Calculated results with some random noise added

| formula | case | functional | result |
|---|---|---|---|
| wurtzite GaN | Ga-site Hf with an adjacent Ga vacancy carrying total charge -2 | approximate r2SCAN | hopping barrier for long-range diffusion (within the (0 0 1) plane) 2.49 eV |
| fluorite CaF2 | vacancy-assisted Sc on Ca sites (with V_Ca) [-1] | approximate r2SCAN | migration enthalpy (in all three dimensions) 2.14 eV |